| crystal | symmetry | system | method | remark | result |
|---|---|---|---|---|---|
| non-crystalline Te30.5Y3.6Ta1.8O50.7N13.5 | - | - | ML-DFT-r2SCAN | a learned potential made the glass | formation energy -1.46 eV/atom |
| Ti2Ni2Pt2ZnIn | P-4m2 | - | ML-DFT-r2SCAN | - | plasma frequency 3.54 eV |
| Cs3Rb3Li3In13Sn6As16 | P3m1 | - | ML-r2SCAN+rVV10 | - | mean electron mass 0.165 electron masses |
| film of GeO2 on 4H-SiC | - | - | ML-r2SCAN with hybrid band edges | a learned potential made the glass; this method failed a lab check | electron barrier 0.08 eV |
| Ti | Fm-3m | dilute V solute | ML-DFT-r2SCAN | - | heat of solution from its element 0.33 eV |
| SrCa3Sn4O12 | Pm | - | ML-DFT-r2SCAN | - | energy of formation -2.50 eV per atom |
| Nb11Fe5 | Pm-3m | Nb migration by the vacancy mechanism, path: the easiest | ML-r2SCAN on a learned potential's paths | - | migration barrier 0.64 eV |
| Sr2LaIn15Fe2 | P4/mbm | - | ML-DFT-r2SCAN | - | energy of formation -0.26 eV per atom |
| non-crystalline germanium-arsenic-tellurium-selenium (20 at.% Ge, 35 at.% As, 24 at.% Te and 21 at.% Se) | - | - | an ML model of a learned potential | - | density 4.76 g/cm³ |
| GaSb(110) contacted by Zr5Si3 | - | - | ML-DFT-r2SCAN | - | interface energy 0.61 J/m² |
| RaBe3S4O16 | P21/c | 300 K | ML-DFT-r2SCAN | - | isotopically pure lattice thermal conductivity 1.65 W/(m K) |
| Zn2AlPSe2 | Cmc21 | (110) surface | ML-r2SCAN+rVV10 | - | ionization potential 6.00 eV |
| La8Sn5S | I-4 | - | ML-DFT-r2SCAN | - | bulk modulus 50.3 GPa |
| HfCo10Cu6BiO21 | P42nm | - | ML-DFT-HSE06 | - | electronic permittivity 5.91 |
| Zr6Pd5W | Cmmm | - | ML-DFT-r2SCAN | - | plasma frequency 4.15 eV |
| ScGa3O6 | Cm | Zn interstitial | an ML model of the study of a defect (r2SCAN, against HSE06's band edges) | further charges may be stable | defect's formation energy in mid-gap, under the growth that favours it 0.30 eV |
| Zr4Nb4FeRuRh6 | R3m | - | ML-DFT-r2SCAN | - | energy of formation -0.53 eV per atom |
| β-Al0.5In0.25Ga1.25O3/β-Al0.75In0.25GaO3 on β-Al0.75Ga1.25O3(010) | - | - | an ML model of a dielectric-dependent hybrid + SOC | this method failed a lab check | electron barrier from the first layer into the second 0.31 eV |
| SrMgIn23Ga14 | P-6m2 | - | ML-DFT-r2SCAN | - | estimated band gap 0.00 eV |
| phosphorus mononitride (PN) | P3m1 | As dopant on a P site | ML-DFT-HSE06 | further charges may be stable | transition level above valence band (+1/0) 0.19 eV |
| diamond(001) contacted by PdCu | - | - | ML-r2SCAN with HSE06 band edges | this method failed a lab check | electron barrier 4.31 eV |
| Sr2TbNbO6 | Fm-3m | O vacancy hopping, ion charge: -2, path: the easiest | ML-r2SCAN on a learned potential's paths | - | migration barrier 0.54 eV |
| Rb2NaCeCl6 | Fm-3m | - | ML-DFT-HSE06 | - | electronic permittivity 2.46 |
| C | P63/mmc | dilute H solute on C's site | ML-r2SCAN+rVV10 | - | heat of solution from its element 3.23 eV |
| CaZnCu2SiTe5 | P-1 | - | ML-r2SCAN+rVV10 | - | estimated band gap 0.97 eV |
| BaSnO3/PbTiO3 heterostructure, coherently strained to (001)-oriented SrZrO3 | - | - | an ML model of a dielectric-dependent hybrid + SOC | this method failed a lab check | electron barrier from the first layer into the second 0.61 eV |
| BaIn2SnBi2 | Pmc21 | - | ML-r2SCAN+rVV10 | - | estimated band gap 0.00 eV |
| Mn2Fe(CP)6 | P-31m | - | ML-DFT-r2SCAN | - | bulk modulus 150 GPa |
| MoIrAl3 | P-62m | - | ML-DFT-r2SCAN | - | energy of formation -0.49 eV per atom |
| platinum(II,IV) oxide (Pt3O4) | Fd-3m | - | ML-DFT-r2SCAN | - | estimated band gap 0.00 eV |
| CoNi6Bi | C2/m | - | ML-DFT-r2SCAN | - | shear modulus 58 GPa |
| Sc3RhB2 | P63/mmc | - | ML-DFT-r2SCAN | - | estimated band gap 0.00 eV |